Estimates, from a fitted model

Columns: ML-estimated highest optical phonon frequency [cm⁻¹]; ML-estimated Debye temperature θ_D [K]; ML-estimated Young's modulus [GPa]; ML-estimated volume per atom [Å³]; ML-estimated melting point [K]
K₂HfF₂Se₂O₆, 856 269 51 16.26 1008
YFe₃B₄Te₁₂ (R32, no. 155), 707 201 49 24.8 1058
GdNi3Ge, 302 294 150 14.82 1527
CdH₄Pb₂Cl₂O₄, 2374 207 38 14.86 768
WTlCsO₄, 903 154 26 21.5 959
Ce₀.₉La₀.₁O₁.₈₈₅, 518 447 210 13.68 2675
BiCd₂AsO₆, 819 289 80 14.24 1240
GaTi₂O₅, 758 583 180 11.17 1909
Os₃In₈Sc₉Y₃, 259 277 120 22.0 1604
Ce₀.₉Sm₀.₁VO₄, 872 404 120 14.63 1988
SnTa, 238 264 180 21.8 1825
DySe₃, 236 203 65 24.0 1375
KCsO, 285 161 23 26.1 848
Cd0.95Zn0.05SnAs2, 236 231 64 27.7 942
Cs₂AgMnC₆N₆, 1980 213 32 19.46 687
Mg2CdCrO6, 864 443 110 12.26 1355